Properties predicted by machine learning for known or invented materials (not simulated directly)

| formula | symmetry | system | functional | remark | result |
|---|---|---|---|---|---|
| 26.9Y$_2$O$_3$-50.7MgO-22.4La$_2$O$_3$ glass (mol%) | - | - | ML-r2SCAN | a learned potential made the glass | formation energy -3.26 eV per atom |
| SbCrS3 | Cmc21 | - | ML-r2SCAN+rVV10 and PBEsol+U | - | static k value 25.1 |
| InPt deposited on amorphous HfO$_2$ | - | - | ML-r2SCAN | a learned potential made the glass | ideal work of separation with unrelaxed surfaces 0.90 J/m² |
| Ca4Ho6O13 | I-43m | (110) surface | ML-r2SCAN | 4f levels left out | valence band maximum below the vacuum level 4.49 eV |
| orthorhombic ScOF | Pnma | - | ML-HSE06 | - | estimated band-gap energy 6.59 eV |
| tetragonal SnMg$_2$Pd$_2$ | I4/mmm | - | ML-r2SCAN | - | G 25.0 GPa |
| Ac3SiN4 | Pm-3m | - | ML-r2SCAN | - | bulk modulus K 121 GPa |
| monoclinic Hf$_4$Al$_6$Zn$_2$Ga$_2$Ag$_3$Rh$_4$ | C2/c | - | ML-r2SCAN | - | formation energy from the elements -0.61 eV per atom |
| rhombohedral B$_3$N$_3$H$_3$F$_3$ | R$\bar{3}$c | (10$\bar{1}$1)-oriented surface, from the bulk band edges | ML-HSE06 | - | valence band maximum below the vacuum level 8.91 eV |
| Fe5AlGe2 | I4/mmm | - | ML-r2SCAN, quasi-harmonic to first order | - | α$_V$/3 at 300 K (r2SCAN) 12.4 ppm/°C |
| Ni(001) on V-ended SrVO$_3$(001) | - | - | ML-r2SCAN+rVV10 | this method failed a lab check | separation work 2.31 J/m² |
| 75SiO$_2$-25In$_2$O$_3$ glass (mol%) | - | - | ML-r2SCAN | a learned potential made the glass | static dielectric constant 7.8 |
| P63mc AlN(10-10) on Pnnm PtO2(110) | - | - | ML-r2SCAN+rVV10 | this method failed a lab check | ideal work of separation (W$_{sep}$) 2.64 J/m² |
| Ir3BSn | P63/m | - | ML-r2SCAN | - | bulk modulus K 249 GPa |
| trigonal Zn$_3$Cu$_6$Si$_2$GeS$_{12}$ | P$\bar{3}$m1 | - | ML-r2SCAN | - | directionally averaged lattice thermal conductivity κ$_l$ at 300 K for a monoisotopic composition (Peierls–Boltzmann equation, r2SCAN) 4.2 W/m·K |
| hexagonal Zr$_5$SiSb$_3$ | P6$_3$/mcm | - | ML-r2SCAN | - | electrical resistivity at 300 K 57 micro-ohm cm |
| monolayer PtS2 on NbS2 | - | - | ML-r2SCAN+rVV10 with HSE06 band edges | this method failed a lab check | electron barrier height 1.78 eV |
| AuInO3 | Pmmm | - | ML-r2SCAN | - | formation energy from the elements -0.92 eV per atom |
| Al$_x$Ga$_{1-x}$N (x = 0.1875)/In$_x$Al$_{1-x}$N (x = 0.375) interface, (0001) orientation, at the in-plane lattice constant of AlN | - | - | ML-HSE06+SOC | this method failed a lab check | ΔE$_v$ (Al$_{0.1875}$Ga$_{0.8125}$N relative to In$_{0.375}$Al$_{0.625}$N) -0.28 eV |
| Ga$_3$Ni deposited on amorphous SiO$_2$ | - | - | ML-r2SCAN | a learned potential made the glass; this method failed a lab check | effective work function of the metal on the dielectric 4.22 eV |
| BiYO3 | Pnma | at 300 K | ML-r2SCAN+U | - | lattice thermal conductivity κ$_l$ in the absence of isotopic disorder 3.8 W/m·K |
| NbIr on InAlAs2(110) | - | - | ML-r2SCAN with HSE06 band edges | this method failed a lab check | electron barrier height 0.44 eV |
| HfOs in contact with CdS(0001) | - | - | ML-r2SCAN | - | interfacial energy γ 0.22 J/m² |
| monoclinic CaHgO$_2$ | P2$_1$/c | - | ML-r2SCAN | - | electron effective mass 0.74 m0 |
| hexagonal Hf$_2$In$_2$N | P$\bar{6}$m2 | (10$\bar{1}$1)-oriented surface | ML-r2SCAN | - | specific surface energy 1.25 J/m² |
| tetragonal LaHf$_2$NpC$_2$N$_2$ | P4mm | - | ML-r2SCAN | - | estimated band-gap energy 0.00 eV |
| Ru(0001) on Na2O(110) (antifluorite structure) | - | - | ML-r2SCAN+rVV10 with HSE06 band edges | - | electron barrier height 0.77 eV |
| trigonal Ba$_8$Sc$_9$Al$_6$AgAu$_{16}$ | P$\bar{3}$ | - | ML-r2SCAN | - | G 17.6 GPa |
| monoclinic ordered K$_{0.5}$Na$_{1.5}$O | P2/m | vacancy on the sodium sublattice (V$_{\mathrm{Na}}$), at the chemical potential limit most favorable to the defect | ML-r2SCAN with HSE06 band edges | further charges may be stable | formation energy ΔE$_f$ with the Fermi level at the center of the bandgap 0.18 eV |
| V(100) on a MgSb$_2$O$_6$(001) substrate | - | - | ML-r2SCAN+rVV10 | this method failed a lab check | ideal work of separation (W$_{sep}$) 5.45 J/m² |
| tetragonal Be$_4$ThN$_4$ | P4/nbm | neutral vacancy on the nitrogen sublattice (V$_{\mathrm{N}}$), under nitrogen-rich conditions | ML-r2SCAN | - | formation energy 4.35 eV |
| amorphous Nd$_{0.8}$Ti$_{0.2}$O$_{1.6}$ in contact with WSe$_2$ monolayer | - | - | ML-r2SCAN with hybrid band edges | a learned potential made the glass; this method failed a lab check; 4f levels left out | conduction band discontinuity (Nd$_{0.8}$Ti$_{0.2}$O$_{1.6}$ relative to WSe$_2$) 2.74 eV |